ML estimates (not calculations).

rhombohedral B4GdO12Sc3 (R32, no. 155) by ML-r2SCAN+U and HSE06 → largest thickness-shear coupling k² 15.0 %
cubic hafnium carbide (100)/trigonal hafnium disulfide (0001) by ML-r2SCAN+rVV10 → d_min (film–substrate) 2.85 angstrom